Task: estimate the ML-r2SCAN+rVV10 result for FeAl3Si2(001) on top of AlInAs2(100) [zincblende (110)] (remark: this method failed a lab check).
Answer: ideal work of separation 1.60 J m⁻²